Formula & Method & Remark & Electron barrier [eV] \\
\hline
LaPb$_3$(111)/FeGa$_3$(101) contact & ML-r2SCAN+rVV10 with HSE06 band edges & this method failed a lab check & 0.41 \\